Approximate values: calculated results with some random noise added.

In approximate HSE06 (Ansatz, unrelaxed), the segregation energy from the bulk associated with Al for Si in the film (site 11, with 7 Ti and 3 Si as neighbours) at a contact of amorphous Ti0.50(Si,Ge)0.50 on Si0.5Ge0.5, wide sample 3 is about -0.94 eV.
For a system consisting of the InGaAs2(100) [zincblende (110)]/perovskite CaSnO3(001) heterojunction, the approximate r²SCAN+rVV10 with HSE06 band edges valence offset (film less substrate) is 3.57 eV.
For a system consisting of interstitial silicon (Si_i) diffusion in yttrium trifluoride (YF3) (Pnma, orthorhombic, q=+4) (remark: 1 of the search's elastic bands or relaxations gave no result, which could hide a lower path), the approximate r2SCAN migration barrier (along [0 1 0]) is 2.5 eV.
Within approximate r²SCAN+rVV10 with HSE06 band edges, the valence offset (film less substrate) for the SnSe(100) (Pnma)/ThSe2(101) heterojunction comes to 0.5 eV.
Using approximate HSE06, we find that the transition level above valence band (+1/-1) for the Al_La–Ge_La pair in hexagonal lanthanum(III) oxide is 3.47 eV.
With approximate r2SCAN, the binding energy (positive if they attract) (B_Si(0) + N_O(+1) → B_Si–N_O(+1)) for the B_Si–N_O pair in α-quartz silicon dioxide (P3221) is 2.58 eV.
The value we adopt for the approximate r²SCAN+rVV10 with HSE06 band edges conduction offset (film less substrate) of the BaMg2Sb2(10-11)/PtS(110) heterojunction is about -0.1 eV.
For the lowest energy found relative to the nearest pair (charge +1, 4.34 Å apart) of N on O's site next to a vacancy of O in alpha-Al2O3 (R-3c), approximate r2SCAN yields 0.96 eV.
Our approximate HSE06 with spin–orbit coupling estimate of the hole barrier from the first layer into the second for In0.125Ga0.875As0.1875P0.8125/Al0.8125Ga0.1875P on Al0.8125Ga0.1875P(001) is 0.6 eV.
With the approximate HSE06 functional, the metastable transition level above valence band (+2/+1) for the La_Hf–Si_Hf pair in monoclinic hafnium dioxide (remark: the host may rearrange around La_Hf–Si_Hf(+2)) works out to about 0.16 eV.
The metastable transition level below conduction band (0/-1) for the Zr_La–O_i pair in hexagonal lanthanum(III) oxide (P-3m1), according to approximate HSE06, is about 3.42 eV.
Within the approximate r²SCAN+rVV10 with HSE06 band edges approximation, the valence offset (film less substrate) for the Sc4C3(110)/rhombohedral BaTiO3(11-20) heterojunction takes the value 3.89 eV.
Checked the approximate r2SCAN free energy of segregation to grain boundaries for Y dissolved in Pd at 750 K and got -0.64 eV.
